For comparison, Na0.8Li0.2AsS2 has an ML-estimated band gap of 2.1 eV.